These calculated values have been blurred a little, so none is exact.

The lowest obtained energy ΔE_min at 3.43 Å defect spacing and charge +1, measured from the closest-pair configuration for Ca on Al's site next to a vacancy of O in alpha-Al2O3 (R-3c), according to approximate r²SCAN, is about 1.41 eV.
Estimated lowest obtained energy ΔE_min at 4.61 Å defect spacing and charge +1, measured from the closest-pair configuration for Al on Zn's site next to Mg on Zn's site in InGaZnO4 (P2/m, an ordered alloy) (approximate r²SCAN): 0.03 eV.
Approximate r²SCAN puts the lowest obtained energy ΔE_min at 4.5 Å defect spacing and charge -1, measured from the closest-pair configuration for gallium-site magnesium neighboring gallium-site scandium in wurtzite gallium nitride (P6₃mc) at about 0.1 eV.
With exchange and correlation described by approximate r²SCAN, the lowest obtained energy ΔE_min at 4.71 Å defect spacing and charge 0, measured from the closest-pair configuration for Al on Ge's site next to As on Ge's site in diamond-cubic Ge (Fd-3m) is about 0.20 eV.
Q: What is the approximate r²SCAN lowest obtained energy ΔE_min at 3.22 Å defect spacing and charge +2, measured from the closest-pair configuration for oxygen-site fluorine neighboring aluminum-site zirconium in corundum (alumina)? A: about -0.17 eV.
In the approximate r²SCAN description of silicon-site aluminum neighboring silicon-site aluminum in 4H-silicon carbide, the lowest obtained energy ΔE_min at 4.36 Å defect spacing and charge -2, measured from the closest-pair configuration is -0.1 eV.
System: arsenic-site tellurium neighboring gallium-site zinc in ZB gallium arsenide; functional: approximate r²SCAN; lowest obtained energy ΔE_min at 4.7 Å defect spacing and charge 0, measured from the closest-pair configuration: 0.2 eV.
In the case of gallium-site cadmium neighboring a nitrogen monovacancy in hexagonal gallium nitride, the lowest obtained energy ΔE_min at 4.54 Å defect spacing and charge +2, measured from the closest-pair configuration from approximate r²SCAN is about 1.10 eV.
For Cd on Ga's site next to P on N's site in wurtzite GaN (P63mc) (remark: Cd_Ga–P_N can rearrange into a lower defect), we find the approximate r²SCAN lowest obtained energy ΔE_min at 3.23 Å defect spacing and charge -1, measured from the closest-pair configuration to be about -0.60 eV.
